Estimates for ideal, clean interfaces

formula	theory	remark	work of separation [J/m²]
ScSe (100) [Fm-3m]/ZrTe5 (010) [Cmcm] interface	ML-predicted r2SCAN+rVV10	-	0.61
Hf3Te2 (001) [I4/mmm]/MoO2 (001) [P4_2/mnm] interface	ML-predicted r2SCAN+rVV10	-	0.65
TiN (100) [Fm-3m]/LaOF (100) [P4/nmm] interface	ML-predicted r2SCAN+rVV10	this method failed a lab check: work of separation	1
Pnma ZrGe(001) on R-3c Cr2O3(01-12)	ML-predicted r2SCAN+rVV10	this method failed a lab check: work of separation	1.59
Ir3Si4 (100) [Pnma]/Au (111) [Fm-3m] interface	ML-predicted r2SCAN+rVV10	-	2.35
YbHg (110) [Pm-3m]/UO2F2 (0001) [R-3m] interface	ML-predicted r2SCAN+rVV10	this method failed a lab check: work of separation	1.94
Ru2Si (010) [Pnma]/RbSmO2 (10-14) [R-3m] interface	ML-predicted r2SCAN+rVV10	this method failed a lab check: work of separation	1.13
Pm-3m MgPd(100) on I41/amd YPO4(110)	ML-predicted r2SCAN+rVV10	this method failed a lab check: work of separation	0.99
ZnSe (110) [F-43m]/MgAl2O4 (100) [Fd-3m] interface	ML-predicted r2SCAN+rVV10	-	1.54
P6/mmm TaB2(10-12) on P-4m2 InGaSb2(112) [zincblende (110)]	ML-predicted r2SCAN+rVV10	this method failed a lab check: work of separation	2.11
Pb (100) [Fm-3m]/HfZrO4 (001) [P2_1] [ferroelectric hafnia (100)] interface	ML-predicted r2SCAN+rVV10	this method failed a lab check: work of separation	0.5
Nb(110) on MoO2(100) (tugarinovite structure)	ML-predicted r2SCAN+rVV10	this method has passed no lab check, and failed one on pairs that react	3.15